Machine-learning estimates, not calculations

formula, method, remark, work of separation [J/m²]
Pm-3m LaMg(110) on I4/mcm Fe2B(001), ML-r²SCAN+rVV10, -, 2.82
F-43m InSb(110) on Pca21 ZrO2(110), ML-r²SCAN+rVV10, -, 0.61
P21/m Pt6Si5(001) on I-42d AgAlTe2(101), ML-r²SCAN+rVV10, this method failed a lab check: work of separation, 1.32
YNi₂ (110)/Cu₂ZnSiTe₄ (110) junction, ML-r²SCAN+rVV10, this method failed a lab check: work of separation, 2.29